Within ML-r2SCAN, AgAs3O6 [P21/c] is found to have a predicted band gap Eg of 3.18 eV.
Within ML-r2SCAN, WNi3 [Pmmn] is found to have a predicted band gap Eg of 0.00 eV.
YCoNi2Ga4 [R-3m] was studied in ML-r2SCAN, where its predicted band gap Eg equals 0.00 eV.
Sc4Co3Te (scandium cobalt telluride) [R-3m] was studied in ML-r2SCAN+rVV10, where its predicted band gap Eg equals 0.00 eV.
YBiWO6 [P-31c] was studied in ML-r2SCAN, where its predicted band gap Eg equals 1.94 eV.
Within ML-r2SCAN, RbPbCO3F [P-6m2] is found to have a predicted band gap Eg of 3.84 eV.
Cu3Pt2Mn intermetallic [P4/mmm] was studied in ML-r2SCAN, where its predicted band gap Eg equals 0.00 eV.
Y4AgSb (yttrium silver antimonide) [C2/m] was studied in ML-r2SCAN, where its predicted band gap Eg equals 0.00 eV.